Properties predicted by machine learning for materials that may not exist.

Crystal; Space group; Functional; Optical birefringence at 589 nm
MgZrSnO4; Imma; ML-r2SCAN+U shifted to the HSE06 gap; 0.148
Bi2 Br2 S1 Te1; P3m1, no. 156; ML-r2SCAN shifted to the HSE06 gap+SOC; 0.48
As2 Na5 O25 P3 U5; P-1, no. 2; ML-r2SCAN shifted to the HSE06 gap; 0.091
B2 O6 Ti1 Tl2; R-3m, no. 166; ML-r2SCAN+rVV10 shifted to the HSE06 gap; 0.122